{"formula": "TiO2(112) (I41/amd)/Rb2S3(100) (Cmc21)", "xc": "ML-r2SCAN+rVV10 with HSE06 band edges", "conduction-band edge of TiO2 above that of Rb2S3 [eV]": -1.43}
{"formula": "rhombohedral TiNb3O6", "sg": "R-3", "xc": "ML-DFT-r2SCAN", "vibrational Helmholtz free energy at 200 K [meV/atom]": 61.1}
{"formula": "hexagonal SrRh6Ge3Sb", "sg": "P-6m2", "case": "neutral point defect V_Sb, antimony chemical potential at its upper limit", "xc": "ML-DFT-r2SCAN", "ΔM_net [μB]": 0.00}
{"formula": "trigonal La5Sn5RuAu5", "sg": "P-31m", "xc": "ML-DFT-r2SCAN", "density of states at the Fermi energy [per eV per atom]": 0.523}
{"formula": "orthorhombic Sc3Zn4Co7Ge5", "sg": "Pmm2", "xc": "ML-DFT-r2SCAN", "11 component of the elastic stiffness tensor in Voigt notation [GPa]": 231}
{"formula": "trigonal Ac2H2TeO", "sg": "P-3m1", "xc": "ML-r2SCAN shifted to the HSE06 gap", "direct-transition absorption onset at α = 1 × 10⁴ cm⁻¹ [eV]": 3.14}
{"formula": "monoclinic Sr2BiCsO6", "sg": "C2/m", "xc": "ML-DFT-r2SCAN", "Debye sound velocity vD [km s⁻¹]": 2.20}
{"formula": "triclinic ZnGeSiO5", "sg": "P-1", "case": "absolute temperature 300 K", "xc": "ML-DFT-r2SCAN", "90% quantile of the κL-weighted phonon frequency distribution [1/cm]": 284}